Estimated by a model fitted to DFT

Task: estimate the surrogate HSE06 hybrid DFT result for the complex formed by an In dopant on a Hf site and an I dopant on an O site in monoclinic HfO2.
Answer: pairing energy (Fermi energy at mid-gap, energy cost of separating the pair) 0.94 eV

Task: estimate the ML-predicted HSE06 hybrid DFT result for the complex formed by a S dopant on a C site and an In dopant on a Si site in 4H-SiC.
Answer: pairing energy (In_Si′ + S_C^•• → (In_Si-S_C)^•, energy cost of separating the pair) 1.25 eV

Q: What does estimated HSE06 hybrid DFT give for the complex formed by a Re dopant on a Hf site and a Na dopant on a Hf site in ordered Hf0.5Zr0.5O2 (space group Pc) (compositionally ordered alloy) (remark: shallow levels aren't counted)?
A: The transition level ε(3+/2+) measured from the VBM is 0.53 eV.

Task: estimate the surrogate HSE06 hybrid DFT result for the complex formed by a Li dopant on an Al site and an I dopant on an O site in alpha-Al2O3 (space group R-3c).
Answer: pairing energy (I_O^•• + Li_Al^• → (I_O-Li_Al)^•••, energy cost of separating the pair) 3.73 eV